YPS4 (P-1) by ML-r²SCAN+rVV10 → κ_L,min 0.524 W/m-K
Si3Zn (Pm-3m) by ML-r2SCAN (remark: probably metallic, and in good metals electrons carry most of the heat) → κ_L,min 1.14 W/m-K
NbAl12 (Im-3) by ML-r2SCAN (remark: probably metallic, and in good metals electrons carry most of the heat) → κ_L,min 1.09 W/m-K
YSi3 (Pm-3m) by ML-r2SCAN (remark: probably metallic, and in good metals electrons carry most of the heat) → κ_L,min 1.08 W/m-K